Machine-learning estimates, not calculations

- SrNb₄O₆(001)/MgRh₂O₄(100) interface: surrogate r2SCAN+rVV10 (remark: this method failed a lab check: work of separation) work of separation 3.3 J/m²
- Cmc21 Si2N2O(110) on Pna21 CdP2(010): surrogate r2SCAN+rVV10 work of separation 1 J/m²
- Ti(101̄0)/HoTl(100) interface: surrogate r2SCAN+rVV10 work of separation 3.1 J/m²
- In(110)/MnSe(100) interface: surrogate r2SCAN+rVV10 (remark: this method failed a lab check: work of separation) work of separation 0.7 J/m²